SrPbCdO2Br2 (space group Cm) | ML-HSE06 | electronic contribution to the dielectric constant: 4.08
CaMg4AlCdInS9 (space group Cmcm) | ML-r2SCAN | high-frequency dielectric constant ε∞ (r2SCAN): 5.24
CsCdAuTe2 (cesium cadmium gold telluride) (space group Cmme) | ML-r2SCAN | high-frequency dielectric constant ε∞ (r2SCAN): 5.89
Y3CrInFe3O16 (space group P63) | ML-HSE06 | electronic contribution to the dielectric constant: 5.73
Mg2SeS (space group Cc) | ML-r2SCAN | high-frequency dielectric constant ε∞ (r2SCAN): 4.00
Fr5CuO2Te (space group P4/mmm) | ML-HSE06 | electronic contribution to the dielectric constant: 3.65
LaAcBeS4 (lanthanum actinium beryllium sulfide) (space group Imma) | ML-r2SCAN | high-frequency dielectric constant ε∞ (r2SCAN): 5.68
Dy8Se3SO8 (space group C2/c) | ML-r2SCAN | high-frequency dielectric constant ε∞ (r2SCAN): 5.25